Learned estimates of DFT results

Crystal  Space group  Functional  Reflectance (650 nm) [%]
IrNiNb6  I4/mmm, No. 139  ML-r2SCAN  67.6
Ir5W3Ge2  P4/mbm, No. 127  ML-r2SCAN  56.6